Crystal, Space group, Case, Functional, Remark, Result
Sr2Cu(PO4)2, C2/m, -, ML-r2SCAN+U, -, ΔH_f -2.77 eV per atom
K3InCl6, "P21/c, no. 14", "(001) facet, from the bulk band edges", ML-HSE06, -, ionization potential (IP) 7.54 eV
Y2IrSb, "Amm2, no. 38", -, ML-r²SCAN, -, ħω_p 2.32 eV
Sc3Hf2Sn3, "P63/mcm, no. 193", (0001) facet, ML-r²SCAN, -, specific surface energy 1.38 J/m^2
Cu3Al on amorphous ZrO2, -, -, ML-r²SCAN, a learned potential made the glass, unrelaxed W_ad 1.54 J/m^2
monolayer BiOBr on Al(110), -, -, ML-r2SCAN+rVV10, -, work per unit area to rigidly separate the interface 0.31 J/m^2
"melt-quenched amorphous La2O3-TiO2-SiO2 (37.1 mol% TiO2 and 20 mol% SiO2, balance La2O3)", -, -, an ML model of a learned potential, -, mass density 5.33 g cm⁻³
"melt-quenched amorphous HfO2-SrO-La2O3 (39 mol% SrO and 2.6 mol% La2O3, balance HfO2)", -, -, ML-r2SCAN+rVV10, a learned potential made the glass, mass density 7.20 g cm⁻³
ordered Mg0.25Cd0.75Te, "P-43m, no. 215", "Mg(Cd) center, in the growth regime where the defect forms most readily", ML-r2SCAN+rVV10 with HSE06 band edges, further charges may be stable, E_form (E_F at midgap) 0.00 eV
CeCd3InAt6Pt, "P-1, no. 2", -, ML-r2SCAN+rVV10, without LO-TO splitting, highest optical phonon frequency at Γ 177 cm⁻¹
Hf5Al4, "P63/mcm, no. 193", "Al and Hf on each other's sites, charge: 0", ML-r²SCAN, -, defect formation energy E_form of a closely spaced antisite pair 1.47 eV
Sm12Sb4Te3S9, R3c, -, ML-r2SCAN+rVV10, -, shear modulus G 38.2 GPa
Mg6Ni3Fe2O12, "C2/m, no. 12", -, ML-r2SCAN+U, -, electron band mass 12.8 m_0
Na3Sb, P63/mmc, -, ML-r2SCAN+rVV10, -, "isotopically pure average lattice thermal conductivity at room temperature (r2SCAN, BTE) 1.28 W m-1 K-1"
CsAsSi7Te12, P1, temperature: 300, ML-r²SCAN, -, "isotopically pure average lattice thermal conductivity at room temperature (r2SCAN, BTE) 0.247 W m-1 K-1"
Mn, P4132, dilute Si solute, ML-r²SCAN, -, ΔH_sol (elemental solute reference) -0.84 eV
TaMn2B2, "I4/mmm, no. 139", (103) facet, ML-r²SCAN, -, specific surface energy 2.91 J/m^2
ScMnRuPt, "Pmmm, no. 47", -, ML-r²SCAN, -, shear modulus G 78 GPa
TiAl3/c-BN(001) Schottky contact, -, -, ML-r2SCAN with HSE06 band edges, this method failed a lab check, n-type barrier height 2.89 eV
Ba2TeS, P-4m2, -, ML-r2SCAN+rVV10, -, direction-averaged coefficient of linear thermal expansion (CLTE) at room temperature 12.2 ×10⁻⁶ K⁻¹
La2Pd3GaAs4, "P-4m2, no. 115", -, ML-r²SCAN, -, ħω_p 3.50 eV
BaAu4N2, "P42/mnm, no. 136", -, ML-r²SCAN, -, resistivity ρ at 300 K 36.4 μΩ-cm
LuMg on amorphous Al2O3 with 4.5 O/nm² between them, -, -, ML-r²SCAN, a learned potential made the glass, unrelaxed W_ad 3.28 J/m^2
Mg5V2CrInO13, "P-1, no. 2", -, ML-r²SCAN, -, predicted bandgap 1.50 eV